Approximate values from a learned model (not first-principles results)

Ge5Se4O (space group R3m); ML-r2SCAN+rVV10; bulk modulus B: 33.9 GPa